Estimates, from a fitted model

For each compound: ML-estimated band gap [eV]; ML-estimated highest optical mode frequency [wavenumbers]; ML-estimated static dielectric constant; ML-estimated ΔH_f [eV/atom]; ML-estimated compression modulus [GPa]
YIn3Se6 = 1.27, 230, 18.1, -1.00, 44.7
MnPb1.7Sr0.3O4 = 1.74, 690, 51, -1.69, 78
Yb₂Ce₂Ag₂Se₇ = 1.52, 210, 16.8, -1.65, 54
BiAl₂Se₃.₂O₀.₈ = 1.74, 680, 18.8, -1.13, 28.9
NaGe₃Sb₃ = 1.13, 250, 22.7, -0.11, 28.1
CsTb₂CuSe₄ = 1.57, 200, 13.1, -1.72, 47.1
Ce₀.₉₅Yb₀.₀₅PtSb = 0.46, 180, 24.7, -1.24, 99
Zn₀.₀₂Cd₀.₉₈Te = 1.51, 160, 10.2, -0.51, 41.3
LiNb₀.₂Ta₀.₈O₃ = 4.17, 910, 43.0, -2.92, 132
SiAs₀.₉₆Sb₀.₀₄Se = 1.64, 510, 9.9, -0.35, 21.6
Cu₂ZnSi₀.₉Ge₀.₁S₄ = 2.87, 520, 8.6, -0.70, 93
ScSbTe2.7S0.3 = 0.51, 260, 52, -0.78, 34.8
NaScPH₃O₆ = 6.39, 2700, 7.4, -2.31, 54
Sc₂InSe₂I₅ = 1.91, 280, 9.9, -1.27, 20.0
InHg₄As₃.₆₂Br₂.₃₈ = 1.56, 250, 19.5, -0.30, 29.1
hexagonal K₄.₂Na₂.₈AgW₄O₁₆ (P6₃mc) = 3.65, 990, 7.8, -2.17, 43.9